## IrSi4Zr4 (#12)
ML-HSE06 hybrid DFT results
predicted VBM–CBM gap: 0.00 eV

## W7MoSi16O48 (C2)
ML-HSE06 hybrid DFT results
predicted VBM–CBM gap: 1.34 eV

## CuF4Sc2Te2 (#123)
ML-HSE06 hybrid DFT results
predicted VBM–CBM gap: 0.00 eV

## BaNi2O6Sr (#187)
ML-HSE06 hybrid DFT results
predicted VBM–CBM gap: 3.13 eV

## CoO7Sn3 (#2)
ML-HSE06 hybrid DFT results
predicted VBM–CBM gap: 1.96 eV

## Br4Fr2I2Nb (#139)
ML-HSE06 hybrid DFT results
predicted VBM–CBM gap: 1.19 eV

## BrHf2NO2 (#61)
ML-DD-r2SCANH with spin-orbit coupling results
predicted VBM–CBM gap: 4.98 eV

## BaGa2GdLaO8Sr (#63)
ML-HSE06 hybrid DFT results
predicted VBM–CBM gap: 5.20 eV

## Ba2GeO6Ta (#11)
ML-HSE06 hybrid DFT results
predicted VBM–CBM gap: 1.93 eV

## O2S2TiZr (#99)
ML-HSE06 hybrid DFT results
predicted VBM–CBM gap: 1.07 eV

## O3SbSc (#148)
ML-HSE06 hybrid DFT results
predicted VBM–CBM gap: 3.84 eV

## Cd3BeS4 (P-43m)
ML-DD-r2SCANH with spin-orbit coupling results
predicted VBM–CBM gap: 3.22 eV